Properties predicted by machine learning for known or invented materials:

We ran ML-DFT-r2SCAN on monoclinic Hf<sub>3</sub>AlAgS<sub>2</sub>O<sub>6</sub> (#4) (remark: without LO-TO splitting) and found that its highest phonon wavenumber at q = 0 (without LO–TO splitting) is 818 cm⁻¹. When trigonal LiBaPO<sub>4</sub> (#159) is calculated with ML-DFT-r2SCAN (remark: without LO-TO splitting), the highest phonon wavenumber at q = 0 (without LO–TO splitting) is 1092 cm⁻¹. We ran ML-DFT-r2SCAN on LaSc3(BO3)4 (R32) (remark: without LO-TO splitting) and found that its highest phonon wavenumber at q = 0 (without LO–TO splitting) is 1295 cm⁻¹. We ran ML-r2SCAN+rVV10 on monoclinic Li<sub>4</sub>H<sub>6</sub>O<sub>4</sub> (#14) (remark: without LO-TO splitting) and found that its highest phonon wavenumber at q = 0 (without LO–TO splitting) is 3677 cm⁻¹. We ran ML-DFT-r2SCAN on TiReC2 (P63/mmc) (remark: without LO-TO splitting) and found that its highest phonon wavenumber at q = 0 (without LO–TO splitting) is 777 cm⁻¹. When triclinic SrCoB<sub>5</sub>O<sub>9</sub>Cl·H<sub>2</sub>O (#1) is calculated with ML-DFT-r2SCAN (remark: without LO-TO splitting), the highest phonon wavenumber at q = 0 (without LO–TO splitting) is 3518 cm⁻¹. We ran ML-r2SCAN+U on Mn3FeN4 (I-42m) (remark: without LO-TO splitting) and found that its highest phonon wavenumber at q = 0 (without LO–TO splitting) is 607 cm⁻¹. When Mg3GdAlO6 (R-3c) is calculated with ML-DFT-r2SCAN (remark: without LO-TO splitting), the highest phonon wavenumber at q = 0 (without LO–TO splitting) is 730 cm⁻¹. We ran ML-r2SCAN+rVV10 on monoclinic TiMoC<sub>2</sub>N<sub>2</sub>O<sub>14</sub> (#8) (remark: without LO-TO splitting) and found that its highest phonon wavenumber at q = 0 (without LO–TO splitting) is 1859 cm⁻¹. We ran ML-DFT-r2SCAN on orthorhombic Na<sub>8</sub>C<sub>8</sub>Se<sub>7</sub>S (#65) (remark: without LO-TO splitting) and found that its highest phonon wavenumber at q = 0 (without LO–TO splitting) is 1627 cm⁻¹. We ran ML-DFT-r2SCAN on monoclinic Rb<sub>2</sub>CuV<sub>2</sub>O<sub>4</sub>(PO<sub>4</sub>)<sub>2</sub> (#14) (remark: without LO-TO splitting) and found that its highest phonon wavenumber at q = 0 (without LO–TO splitting) is 1192 cm⁻¹. We ran ML-r2SCAN+rVV10 on rhombohedral SbS<sub>2</sub> (#148) (remark: without LO-TO splitting) and found that its highest phonon wavenumber at q = 0 (without LO–TO splitting) is 409 cm⁻¹. When tetragonal BaCaMn<sub>4</sub>P<sub>4</sub> (#90) is calculated with ML-r2SCAN+rVV10 (remark: without LO-TO splitting), the highest phonon wavenumber at q = 0 (without LO–TO splitting) is 346 cm⁻¹. We ran ML-r2SCAN+rVV10 on Na3Ge2Bi3Pb4Se12 (P21) (remark: without LO-TO splitting) and found that its highest phonon wavenumber at q = 0 (without LO–TO splitting) is 255 cm⁻¹. We ran ML-r2SCAN+U+rVV10 on hexagonal CsNiI<sub>3</sub> (#194) (remark: without LO-TO splitting) and found that its highest phonon wavenumber at q = 0 (without LO–TO splitting) is 182 cm⁻¹. We ran ML-r2SCAN+U on trigonal Sr<sub>2</sub>GaTaO<sub>6</sub> (#162) (remark: without LO-TO splitting) and found that its highest phonon wavenumber at q = 0 (without LO–TO splitting) is 858 cm⁻¹. When trigonal LaSc(AsO<sub>4</sub>)<sub>2</sub> (#164) is calculated with ML-DFT-r2SCAN (remark: without LO-TO splitting), the highest phonon wavenumber at q = 0 (without LO–TO splitting) is 950 cm⁻¹. When orthorhombic MgV<sub>3</sub>Si<sub>2</sub>O<sub>8</sub> (#63) is calculated with ML-r2SCAN+U (remark: without LO-TO splitting), the highest phonon wavenumber at q = 0 (without LO–TO splitting) is 954 cm⁻¹. When tetragonal In<sub>3</sub>FeCu<sub>5</sub>Te<sub>6</sub>S<sub>4</sub> (#99) is calculated with ML-DFT-r2SCAN (remark: without LO-TO splitting), the highest phonon wavenumber at q = 0 (without LO–TO splitting) is 313 cm⁻¹. We ran ML-DFT-HSE06 on monoclinic ordered Ti<sub>0.75</sub>Zr<sub>0.25</sub>O<sub>2</sub> (#10) (remark: without LO-TO splitting) and found that its highest phonon wavenumber at q = 0 (without LO–TO splitting) is 823 cm⁻¹. We ran ML-DFT-r2SCAN on tetragonal TcRhAs (#129) (remark: without LO-TO splitting) and found that its highest phonon wavenumber at q = 0 (without LO–TO splitting) is 289 cm⁻¹. When tetragonal TiGe<sub>2</sub>O<sub>6</sub> (#136) is calculated with ML-r2SCAN+U (remark: without LO-TO splitting), the highest phonon wavenumber at q = 0 (without LO–TO splitting) is 837 cm⁻¹. We ran ML-DFT-r2SCAN on tetragonal CsNaGdVO<sub>5</sub> (#129) (remark: without LO-TO splitting) and found that its highest phonon wavenumber at q = 0 (without LO–TO splitting) is 864 cm⁻¹. When tetragonal InPd<sub>3</sub> (#139) is calculated with ML-DFT-r2SCAN (remark: without LO-TO splitting), the highest phonon wavenumber at q = 0 (without LO–TO splitting) is 194 cm⁻¹.